ML-r2SCAN+rVV10 gives Fd$\bar{3}$m ZnRh$_2$O$_4$(100)/Pnma Ca$_2$SiO$_4$(100) (remark: this method failed a lab check) a work of separation of 2.0 J/m².
ML-r2SCAN+rVV10 gives I$\bar{4}$2m Cu$_2$ZnSiTe$_4$(110)/P2/c InNbO$_4$(110) (remark: this method failed a lab check) a work of separation of 0.7 J/m².